Q: What does ML-r2SCAN with HSE06 band edges give for a SrVO3/In2AsP(001) stack (remark: this method failed a lab check)?
A: The φBn is -0.11 eV.